Surrogate-model predictions for possibly hypothetical materials.

LaAgSb2 (P4/nmm); ML-DFT (r2SCAN); plasma energy ħω_p: 4.34 eV
ZrPt (#71), neutral Zr-site vacancy, Zr-rich regime; ML-DFT (r2SCAN); formation energy E<sub>f</sub>: 3.32 eV
interface of Si<sub>1−x</sub>Ge<sub>x</sub> (x = 0.875) with Si<sub>1−x</sub>Ge<sub>x</sub> (x = 0.65625), strained to Si<sub>0.25</sub>Ge<sub>0.75</sub> (001); ML-HSE06+SOC (remark: this method failed a lab check); valence band offset E<sub>v</sub>(first layer) − E<sub>v</sub>(second layer): 0.19 eV
(0001)-oriented Cr<sub>2</sub>AsB surface (#194); ML-DFT (r2SCAN); DFT-r2SCAN CO adsorption energy: -2.21 eV
(100)-oriented BaLu<sub>2</sub>O<sub>4</sub> surface (#62); ML-DFT (r2SCAN); VBM depth below vacuum: 2.80 eV
Ce6ON2 (Pnnm); ML-DFT (r2SCAN); electrical resistivity at 300 K: 133 uOhm cm
aluminum containing dissolved arsenic at 450 kelvin; ML-DFT (r2SCAN); ΔG<sub>seg</sub> at grain boundaries: -0.50 eV
Zr<sub>3</sub>FeSi<sub>3</sub> (#12); ML-DFT (r2SCAN); plasma energy ħω_p: 1.72 eV